Neural-network predictions (not calculations)

4H-SiC(0001)/Lu3Si5 interface / ML-r2SCAN with HSE06 band edges (remark: this method failed a lab check) / n-type SBH: 1.28 eV
Si(110)/HfRh3 interface, with segregated H / ML-r2SCAN with HSE06 band edges (remark: this method failed a lab check) / n-type SBH: 0.61 eV
Sc5Pb3 on GaAs(001) / ML-r2SCAN with HSE06 band edges (remark: this method failed a lab check) / n-type SBH: 0.31 eV
N-terminated diamond(110)/AuIn2 interface / ML-r2SCAN with HSE06 band edges (remark: this method failed a lab check) / n-type SBH: 2.14 eV
β-Ga2O3(010)/Ti2Pd3 interface / ML-r2SCAN with HSE06 band edges (remark: this method failed a lab check) / n-type SBH: 0.20 eV
In2AsP(001)/Ta2AlC interface / ML-r2SCAN with HSE06 band edges (remark: this method failed a lab check) / n-type SBH: -0.18 eV
SiGe(110)/RuZn3 interface / ML-r2SCAN with HSE06 band edges (remark: this method failed a lab check) / n-type SBH: 0.69 eV
F-terminated diamond(001)/VCoSi interface / ML-r2SCAN with HSE06 band edges (remark: this method failed a lab check) / n-type SBH: 1.19 eV